Predictions of a model fitted to DFT for possibly hypothetical materials (not first-principles results)

- ordered Sr0.5Ca0.5HPO4 [P2_1/c, #14]: ML-r2SCAN + SOC valence-band spin-splitting energy 0.0 meV